Output of a DFT surrogate for known or invented materials (not first-principles results)

Within ML-r2SCAN, Tc4N [P2/m] is found to have an E_f of -0.1 eV/atom. InGaP2(001) covered by Rh2Si was studied in ML-r2SCAN, where its specific interface energy γi equals 0.8 J m-2. Within ML-r2SCAN, TbNiSi [P63/mmc] is found to have a plasma frequency of 4.8 eV. RhTiCu6 [P4/mmm] was studied in ML-r2SCAN, where its compression modulus equals 174 GPa. Within ML-HSE06, Ba9CaVNi7F38 [C2/c] is found to have an electronic part of the relative permittivity (εel) of 2.4. TiW2O8 [P-3m1] was studied in ML-r2SCAN+rVV10, where its static dielectric constant equals 16. Within ML-r2SCAN, AgZn2InS4 [P3m1] (remark: without LO-TO splitting) is found to have an ω_max(Γ) of 365 cm⁻¹. a Cmcm indium(I) iodide (111)/R3m Ga3PO7(11-20) heterostructure was studied in ML-r2SCAN+rVV10 with HSE06 band edges, where its Ev(film) - Ev(substrate) equals 3.4 eV. Within ML-r2SCAN+rVV10, amorphous Zr37Zn30Hf24La9 oxide (remark: a learned potential made the glass) is found to have a density ρ of 6.7 g/cm^3. Within ML-r2SCAN, non-crystalline SiO2-Y2O3 (molar ratio 96.4:3.6) (remark: a learned potential made the glass) is found to have an estimated band gap including tail states of 5.1 eV. Within ML-r2SCAN, the SrPd5Sb2 (100) surface [Immm] is found to have a work function φ of 4.1 eV. the Os2InPt (111) surface [Fm-3m] was studied in ML-r2SCAN+rVV10, where its γ_surf equals 1.6 J m-2. Within ML-r2SCAN+rVV10, non-crystalline B12C59N16Si13 (mass density 2.854 g cm⁻³) (remark: a learned potential made the glass) is found to have a Young's modulus E of 350 GPa. Within ML-HSE06+D3, RhSCl [R3m] is found to have a static dielectric constant of 9. C10H8N8 [P-1] was studied in ML-r2SCAN+rVV10, where its effective mass of holes equals 6 m_0. Within ML-r2SCAN+rVV10, ML lead iodide contacted by lead(100) is found to have an energy per unit area to separate the interface into unrelaxed slabs of 0.2 J m-2.